- RbSb₂H₃Br₆F₄ (space group P1̄, no. 2): ML-r2SCAN+rVV10 elastic modulus 14.8 GPa
- tantalum heminitride (space group I4₁/amd, no. 141): ML-r2SCAN average interband ε₂ between 800 and 2500 nm 31.9
- Sr₁₃Ga₁₂GeO₃₃ (space group Cm, no. 8): ML-r2SCAN electron polaron effective mass 0.66 m_0
- La₂Tb₃TiAl₃Ga₈Au₄ (space group P1, no. 1): ML-r2SCAN ε′(633 nm) 0.7
- NaH2AsO4 (space group Pna21): ML-r2SCAN maximum shear piezoelectric coefficient d 11.0 pC/N
- Sb₂Pt₄GaSi₃ (space group P4̄m2, no. 115): ML-r2SCAN reflectance at 450 nm 48.8 %
- Mg₂Pd₄Ga₃ (space group C2/m, no. 12): ML-r2SCAN bulk resistivity times mean free path along the axis where the product is largest 16.0 ×10⁻¹⁶ Ω m²
- LuSbO₄ (space group C2/c, no. 15), copper interstitial defect: ML-r2SCAN, against HSE06's band edges deepest defect transition level, from the nearer of the VBM and CBM 1.80 eV